Calculated results with some random noise added

| Compound | Space group | Case | Method | Remark | Result |
|---|---|---|---|---|---|
| diamond cubic Si | Fd-3m | Se-vacancy complex | approximate DFT-HSE06 | - | (1+/0) defect level above the top of the valence band 0.53 eV |
| ferroelectric orthorhombic HfO2 | - | O-site F adjacent to Hf-site Si | approximate DFT-HSE06 | - | (1+/1−) defect level above the top of the valence band 4.56 eV |
| monoclinic Ga2O3 | - | Ga-site Fe adjacent to Ga-site Li | approximate DFT-HSE06 | - | (0/1−) defect level above the top of the valence band 1.36 eV |
| cubic Sc2O3 | Ia-3 | F on O's site next to N on O's site | approximate DFT-HSE06 | - | (2+/1+) defect level above the top of the valence band 1.51 eV |
| 4H-SiC | P63mc | C-site B adjacent to Si-site Mg | approximate DFT-HSE06 | B_C–Mg_Si can rearrange into a lower defect | pair binding energy for B_C (q = -1) + Mg_Si (q = -2) → (B_C–Mg_Si) (q = -3) (positive = bound) -1.85 eV |